Estimates for ideal, clean interfaces

At the ML-r²SCAN+rVV10 level, a film of ZnSnP2 (110) (I-42d) on ThNiSn (110) (F-43m) shows a work of separation W_sep of 1.86 J/m2. At the ML-r²SCAN+rVV10 level, a film of Ca2PI (0001) (R-3m) on Bi2O2Se (103) (I4/mmm) shows a work of separation W_sep of 0.22 J/m2.